Predictions of a model fitted to DFT for materials that may not exist.

ML-r2SCAN+rVV10 with HSE06 band edges run on trigonal CaSb2O6(10-12) on tetragonal BaHfN2(001) finished: VBO (CaSb2O6 − BaHfN2) = -3.84 eV
ML-r2SCAN+rVV10 with HSE06 band edges run on cation-ordered rock-salt Li3NbO4(100) on cubic CdTe(110) finished: VBO (Li3NbO4 − CdTe) = -2.44 eV
ML-r2SCAN+rVV10 with HSE06 band edges run on rhombohedral Al2O3(01-12) on wurtz-stannite Cu2CdSiSe4(010) finished: VBO (Al2O3 − Cu2CdSiSe4) = -2.72 eV
ML-r2SCAN+rVV10 with HSE06 band edges run on cubic C(111) on zircon-type NbBO4(110) finished: VBO (C − NbBO4) = 2.15 eV
ML-r2SCAN+rVV10 with HSE06 band edges run on Fm-3m KCl(100) on P63/mmc MgMoN2(10-12) finished: VBO (KCl − MgMoN2) = -4.42 eV
ML-r2SCAN+rVV10 with HSE06 band edges run on rock-salt KF(100) on cubic In2O3(100) finished: VBO (KF − In2O3) = -1.97 eV
ML-r2SCAN+rVV10 with HSE06 band edges run on SiO2(001) (I-42d) on pyrochlore La2Zr2O7(110) finished: VBO (SiO2 − La2Zr2O7) = -1.78 eV
ML-r2SCAN+rVV10 with HSE06 band edges run on monoclinic As2Te3(001) on PbFCl-type LaSF(101), fit 3 finished: VBO (As2Te3 − LaSF) = 1.59 eV
ML-r2SCAN+rVV10 with HSE06 band edges run on Pnma GeS(001) on P4mm BaTiO3(110), fit 2 finished: VBO (GeS − BaTiO3) = 2.50 eV
ML-r2SCAN+rVV10 with HSE06 band edges run on cubic ZnS(111)B on orthorhombic Bi2SiO5(100) finished: VBO (ZnS − Bi2SiO5) = 1.40 eV
ML-r2SCAN+rVV10 with HSE06 band edges run on F-43m BN(100) on P21/c Ca3WO6(10-1) finished: VBO (BN − Ca3WO6) = 2.03 eV
ML-r2SCAN+rVV10 with HSE06 band edges run on trigonal SnS2(0001) on trigonal SiO2(10-10) finished: VBO (SnS2 − SiO2) = 2.47 eV
ML-r2SCAN+rVV10 with HSE06 band edges run on monoclinic HfO2(11-1) on cubic AlAs(110) finished: VBO (HfO2 − AlAs) = -3.17 eV
ML-r2SCAN+rVV10 with HSE06 band edges run on chalcopyrite MgGeAs2(110) on β-Ag2MoO4(111) finished: VBO (MgGeAs2 − Ag2MoO4) = 1.34 eV
ML-r2SCAN+rVV10 with HSE06 band edges run on R-3m SmSI(0001) on Fm-3m KBr(100) (remark: 4f levels left out) finished: VBO (SmSI − KBr) = 0.00 eV
ML-r2SCAN+rVV10 with HSE06 band edges run on R3m CsGeI3(11-20) on P42/mnm SnO2(100) finished: VBO (CsGeI3 − SnO2) = 3.35 eV
ML-r2SCAN+rVV10 with HSE06 band edges run on cubic Sc2O3(110) on antifluorite K2S(111), fit 2 finished: VBO (Sc2O3 − K2S) = -1.28 eV
ML-r2SCAN+rVV10 with HSE06 band edges run on trigonal Se(10-10) on trigonal HfSe2(0001) finished: VBO (Se − HfSe2) = 0.38 eV
ML-r2SCAN+rVV10 with HSE06 band edges run on Fm-3m NaF(100) on C2/c Nb2O5(100) finished: VBO (NaF − Nb2O5) = -1.54 eV
ML-r2SCAN+rVV10 with HSE06 band edges run on tetragonal AlInP2(100) [zincblende (110)] on tetragonal BaMoO4(001), fit 2 finished: VBO (AlInP2 − BaMoO4) = 3.65 eV
ML-r2SCAN+rVV10 with HSE06 band edges run on cubic KZnF3(100) on tetragonal KN3(112) finished: VBO (KZnF3 − KN3) = -1.88 eV
ML-r2SCAN+rVV10 with HSE06 band edges run on tetragonal InPS4(100) on wurtz-stannite Cu2ZnSiS4(010) finished: VBO (InPS4 − Cu2ZnSiS4) = -1.57 eV
ML-r2SCAN+rVV10 with HSE06 band edges run on P6322 CaTa4O11(10-12) on Cmcm SrZnOS(010) finished: VBO (CaTa4O11 − SrZnOS) = -1.48 eV
ML-r2SCAN+rVV10 with HSE06 band edges run on Pnma YFeO3(001) on Pnma SrH2(100) finished: VBO (YFeO3 − SrH2) = -0.49 eV
ML-r2SCAN+rVV10 with HSE06 band edges run on monoclinic SrNb2O6(010) on cubic Ge(100), fit 4 finished: VBO (SrNb2O6 − Ge) = -4.16 eV
ML-r2SCAN+rVV10 with HSE06 band edges run on orthorhombic SrSnO3(010) on tetragonal ZnSiAs2(100) finished: VBO (SrSnO3 − ZnSiAs2) = -2.18 eV
ML-r2SCAN+rVV10 with HSE06 band edges run on monoclinic ScNbO4(110) on cubic Cu3TaS4(110), fit 2 finished: VBO (ScNbO4 − Cu3TaS4) = -2.90 eV
ML-r2SCAN+rVV10 with HSE06 band edges run on orthorhombic Au2O3(010) on rhombohedral TlErS2(0001) (remark: 4f levels left out) finished: VBO (Au2O3 − TlErS2) = -1.27 eV
ML-r2SCAN+rVV10 with HSE06 band edges run on trigonal PtS2(0001) on chalcopyrite AgAlTe2(101) finished: VBO (PtS2 − AgAlTe2) = -0.38 eV
ML-r2SCAN+rVV10 with HSE06 band edges run on Pnma Ca2Si(001) on R-3m AgScO2(0001) finished: VBO (Ca2Si − AgScO2) = 2.73 eV
ML-r2SCAN+rVV10 with HSE06 band edges run on orthorhombic OsP2(101) on monoclinic ZnSiO3(100), fit 2 finished: VBO (OsP2 − ZnSiO3) = 3.10 eV
ML-r2SCAN+rVV10 with HSE06 band edges run on P-4m2 HgCdTe2(001) [zincblende (100)] on Pnma YScO3(100) finished: VBO (HgCdTe2 − YScO3) = 2.33 eV